Compound & Space group & System & Method & Remark & Result \\
\hline
orthorhombic Cu$_{3}$Nb$_{7}$O$_{19}$ & #44 & - & ML-r2SCAN+U & - & volume 11.9 Å³ per atom \\
cubic K$_{3}$Li$_{3}$Te$_{2}$F$_{2}$ & #221 & absolute temperature 300 K & ML-r2SCAN+rVV10 & - & frequency below which heat is carried (50%) 51.8 cm-1 \\
tetragonal Be$_{2}$MnZn$_{3}$Ge$_{4}$ & #115 & - & ML-r²SCAN & probably metallic, and in good metals electrons carry most of the heat & minimum lattice thermal conductivity 0.88 W/(m K) \\
monoclinic Li$_{2}$Y$_{2}$FeTe$_{5}$ & #8 & - & ML-r²SCAN & - & estimated least direct gap 0.69 eV \\
tetragonal TiNbF$_{6}$ & #139 & absolute temperature 300 K & ML-r2SCAN+U & - & lattice thermal diffusivity 1.99 mm²/s \\
AuMo2Sn4 & Fd-3m & - & ML-r2SCAN+rVV10 & - & mean sound speed 2.37 km/s \\
tetragonal BaLa$_{4}$In$_{5}$ & #123 & - & ML-r²SCAN & - & Young's modulus 50 GPa \\
tetragonal ZrSiO$_{4}$ & #88 & interstitial oxygen, optimal growth conditions for forming the defect & ML-r2SCAN with HSE06 band edges & further charges may be stable & formation energy with Fermi level at valence band top (charge +2) 2.13 eV \\